Surrogate-model predictions

Compound, Theory, Remark, Work of separation [J/m²]
Cu(001) on WB(112) (α-MoB structure), ML-predicted r²SCAN+rVV10, "this method has passed no lab check, and failed one on pairs that react", 3.65
inverse perovskite Ti3AlN(110) on cubic ScPt3(100), ML-predicted r²SCAN+rVV10, -, 5.07